According to ML-r2SCAN+U, Ca4Rh3PtO12 in P21/c has a phonon free energy Fph(1000 K) of -213 meV per atom.